Cu(111) deposited on SiO₂(001) (α-cristobalite type) / ML-r2SCAN+rVV10 (remark: this method failed a lab check) / separation work: 1.62 J m⁻²
CuZn(110) deposited on W5Si3-type Mo₅Si₃(101) / ML-r2SCAN+rVV10 (remark: this method failed a lab check) / separation work: 3.24 J m⁻²
CoAl(110) deposited on lithiophosphate-type Li₃PO₄(010) / ML-r2SCAN+rVV10 (remark: this method failed a lab check) / separation work: 0.54 J m⁻²
Ru(0001) deposited on Ti-terminated 312 MAX-type Ti₃AlC₂(0001) / ML-r2SCAN+rVV10 (remark: this method failed a lab check) / separation work: 5.64 J m⁻²
Pb(001) deposited on Sr-terminated orthorhombic perovskite-type SrZrO₃(101) / ML-r2SCAN+rVV10 (remark: this method failed a lab check) / separation work: 0.53 J m⁻²
Pt(111) deposited on C40-type NbSi₂(112̄1) / ML-r2SCAN+rVV10 (remark: this method failed a lab check) / separation work: 4.68 J m⁻²
Ru(0001) deposited on S-terminated 211 MAX-type Ti₂SC(0001) / ML-r2SCAN+rVV10 (remark: this method failed a lab check) / separation work: 2.67 J m⁻²
Tl(0001) deposited on FeB-type HfSi(111) / ML-r2SCAN+rVV10 (remark: this method failed a lab check) / separation work: 1.32 J m⁻²
Na(110) on SrF2(110) (fluorite structure) / ML-r2SCAN+rVV10 (remark: this method failed a lab check) / separation work: 0.40 J m⁻²
Os(0001) deposited on CrB-type NbB(010) / ML-r2SCAN+rVV10 (remark: this method failed a lab check) / separation work: 5.26 J m⁻²
In(101) deposited on MnP-type NiSi(011) / ML-r2SCAN+rVV10 (remark: this method failed a lab check) / separation work: 1.73 J m⁻²
Au(111) deposited on Mg-terminated cubic perovskite-type KMgF₃(001) / ML-r2SCAN+rVV10 (remark: this method failed a lab check) / separation work: 0.48 J m⁻²
W(110) deposited on Ti-terminated Mn5Si3-type Ti₅Si₃(101̄1) / ML-r2SCAN+rVV10 (remark: this method failed a lab check) / separation work: 4.45 J m⁻²
CuZn(110) deposited on ζ-Fe2N-type W₂C(101) / ML-r2SCAN+rVV10 (remark: this method failed a lab check) / separation work: 3.18 J m⁻²
Pt₃Sn(111) deposited on rock salt-type VC(110) / ML-r2SCAN+rVV10 (remark: this method failed a lab check) / separation work: 3.61 J m⁻²
Al₃Sc(111) deposited on scheelite-type BaWO₄(001) / ML-r2SCAN+rVV10 (remark: this method failed a lab check) / separation work: 0.70 J m⁻²
Tl(0001) on WO3(010) (monoclinic tungsten trioxide structure) / ML-r2SCAN+rVV10 (remark: this method failed a lab check) / separation work: 0.65 J m⁻²
Cu₃Au(111) deposited on berlinite-type GaPO₄(011̄2) / ML-r2SCAN+rVV10 (remark: this method failed a lab check) / separation work: 0.80 J m⁻²
La(111) on LiF(110) (rock salt structure) / ML-r2SCAN+rVV10 (remark: this method failed a lab check) / separation work: 0.64 J m⁻²
Sb(0001) deposited on wurtzite-type BeO(112̄0) / ML-r2SCAN+rVV10 (remark: this method failed a lab check) / separation work: 0.24 J m⁻²
Au(001) deposited on rhombohedral oxyfluoride-type YOF(0001) / ML-r2SCAN+rVV10 (remark: this method failed a lab check) / separation work: 0.46 J m⁻²
Ag(001) deposited on X1 oxyorthosilicate-type La₂SiO₅(1̄01) / ML-r2SCAN+rVV10 (remark: this method failed a lab check) / separation work: 0.73 J m⁻²
Al(111) deposited on Si-terminated FeSi-type CoSi(111) / ML-r2SCAN+rVV10 (remark: this method failed a lab check) / separation work: 2.78 J m⁻²
Na(110) deposited on Al-terminated 211 MAX-type V₂AlC(0001) / ML-r2SCAN+rVV10 (remark: this method failed a lab check) / separation work: 1.09 J m⁻²